Machine-learning estimates, not calculations

bixbyite In2O3 (Ia-3), Al on In's site next to I on O's site by ML-estimated hybrid DFT (HSE06) => binding energy (positive if they attract) (Al_In(0) + I_O(+1) → Al_In–I_O(+1)) 0.62 eV
SeZn, Al$_\text{Zn}$-S$_\text{Se}$ by surrogate hybrid DFT (HSE06) => binding energy (positive if they attract) (between neutral defects) 0.13 eV
Si, Cl$_\text{Si}$-Ge$_\text{Si}$ by ML-estimated hybrid DFT (HSE06) => binding energy (positive if they attract) (Cl_Si(0) + Ge_Si(0) → Cl_Si–Ge_Si(0)) 0.28 eV
AlN, P$_\text{Al}$-Sn$_\text{Al}$ by ML-predicted hybrid DFT (HSE06) (remark: shallow levels aren't counted) => transition level above valence band (+1/-1) 4.28 eV